Rough figures, taken from calculations and perturbed at random.

When a nearest-neighbor $\mathrm{F_{O}}$–$\mathrm{N_{O}}$ pair in hafnon (hafnium(IV) silicate) is treated with approximate r2SCAN meta-GGA, the E$_{rel}$ (lowest found at r = 4.03 Å, q = 0, zero at the nearest pair) is about 0.26 eV.
Result for F on O's site next to Nb on Ti's site in rutile TiO2 (P42/mnm) (remark: sensitive to the host's soft mode), approximate r2SCAN meta-GGA level, E$_{rel}$ (lowest found at r = 4.57 Å, q = +2, zero at the nearest pair): about 0.00 eV.
This section concerns a nearest-neighbor $\mathrm{F_{O}}$–$\mathrm{Zr_{Hf}}$ pair in hafnium(IV) oxide (Pca2$_1$, #29), whose E$_{rel}$ (lowest found at r = 4.94 Å, q = +1, zero at the nearest pair) in approximate r2SCAN meta-GGA is about 0.17 eV.
According to approximate r2SCAN meta-GGA, the E$_{rel}$ (lowest found at r = 3.89 Å, q = 0, zero at the nearest pair) for Hf on Si's site next to Hf on Si's site in β-Si3N4 (P63/m) equals about -0.5 eV.
Method: approximate r2SCAN meta-GGA; property: E$_{rel}$ (lowest found at r = 2.52 Å, q = -1, zero at the nearest pair); structure: a nearest-neighbor $\mathrm{As_{C}}$–$\mathrm{Be_{C}}$ pair in cubic diamond (carbon); value: 0.0 eV.
As for O on F's site next to Y on Ca's site in CaF2 (Fm-3m), the E$_{rel}$ (lowest found at r = 4.51 Å, q = 0, zero at the nearest pair) with approximate r2SCAN meta-GGA comes out at about 0.6 eV.
The short answer is that the approximate r2SCAN meta-GGA E$_{rel}$ (lowest found at r = 5.45 Å, q = 0, zero at the nearest pair) for a nearest-neighbor $\mathrm{As_{Si}}$–$\mathrm{B_{Si}}$ pair in c-elemental silicon is 0.21 eV.
In the approximate r2SCAN meta-GGA description of a nearest-neighbor $\mathrm{Be_{Ga}}$–$\mathrm{S_{O}}$ pair in beta-gallium sesquioxide (C2/m, #12), the E$_{rel}$ (lowest found at r = 3.3 Å, q = -1, zero at the nearest pair) is about 0.3 eV.
